All results below come from a machine-learned surrogate that estimates what the named method would give; none is a calculation or measurement. Some random noise has been added.

Using ML-DFT (r2SCAN), we find that the interface segregation energy (referenced to the dopant inside the semiconductor, negative if the best interface site attracts it) for Si on a host lattice site at an interface site in the Cr/Ge(001) stack (remark: an idealized interface) is -0.2 eV.
Density functional theory with ML-DFT (r2SCAN) puts the bulk-to-interface segregation energy for interstitial Fe at the Ta2B/Si(001) interface (remark: an idealized interface) at -1.97 eV.
The table lists the ML-DFT (r2SCAN) interfacial segregation energy (energy at the preferred interface site, taking the semiconductor interior as zero) for substitutional In on the Ge site at the Ge(110) face beneath a layer of Hf (remark: an idealized interface) as -0.98 eV.
With ML-DFT (r2SCAN), the minimum segregation energy (interface minus semiconductor interior, at the most favourable site) for B occupying one Si site located at the Si(001)/Hf0.5Zr0.5O1.45N0.36 boundary (remark: an idealized interface; a learned potential made the glass) is -0.1 eV.
Within the ML-DFT (r2SCAN) approximation, the interface segregation energy (lowest-energy interface site minus semiconductor bulk site) for one Na atom in an interstitial position located at the Si(001)/HfGe boundary (remark: an idealized interface) takes the value -2.6 eV.
For the Mn_i defect at the SiO1.22N0.52/Si(001) interface (remark: an idealized interface; a learned potential made the glass), the dopant segregation energy expected from ML-DFT (r2SCAN) is 0.1 eV.
Result for the Zr interstitial where WSi2 meets Ge(110) (remark: an idealized interface), ML-DFT (r2SCAN) level, segregation energy (final minus initial energy as the dopant leaves the semiconductor interior for the best interface site): about -3.4 eV.
Note that the ML-DFT (r2SCAN) bulk-to-interface segregation energy for a single Mo interstitial in the interfacial region of LaGe/Si(110) (remark: an idealized interface) is -2.5 eV.
Using ML-DFT (r2SCAN), we find that the interfacial segregation energy for an extra Cl atom between lattice sites at the interface of SiGe(001) with an overlayer of W (remark: an idealized interface) is -2.2 eV.
For a system consisting of an interface between Ni3Ge and Ge(111) containing a single B atom replacing Ge (remark: an idealized interface), the ML-DFT (r2SCAN) segregation energy (best interface site versus semiconductor bulk, negative values favour pile-up) is -0.9 eV.
Checked the ML-DFT (r2SCAN) interfacial dopant segregation energy for Te occupying one Si site located at the Si(001)/Zr0.7La0.3O1.85 boundary (remark: an idealized interface; a learned potential made the glass) and got about -0.18 eV.
The ML-DFT (r2SCAN) number for the segregation energy per atom (most stable interface position minus a position inside the semiconductor) of N occupying one Si site located at the Si(111)/MoNi4 boundary (remark: an idealized interface) is about -2.5 eV.
In this work, the interface segregation energy (referenced to the dopant inside the semiconductor, negative if the best interface site attracts it) for O at an interstitial site where Cr meets Ge(001) (remark: an idealized interface) at the ML-DFT (r2SCAN) level is -1.5 eV.
For substitutional Te on the Si site sitting between the Hf5Ga3 film and the SiGe(110) surface (remark: an idealized interface), the interface segregation energy (lowest-energy interface site minus semiconductor bulk site) expected from ML-DFT (r2SCAN) is about -2.0 eV.
Checked the ML-DFT (r2SCAN) best-site segregation energy for the W/Si(110) heterointerface hosting a single Zn atom replacing Si (remark: an idealized interface) and got -0.98 eV.
Based on ML-DFT (r2SCAN), the energy of segregation (dopant at the optimal interface site minus dopant in the semiconductor) for an extra N atom between lattice sites at the interface of Si(111) with an overlayer of Cd (remark: an idealized interface) is estimated at -1.60 eV.
The ML-DFT (r2SCAN) value of the segregation energy per dopant atom for Al substituting for Si in the interfacial region of Nb3Ge/Si(111) (remark: an idealized interface) is -2.0 eV.
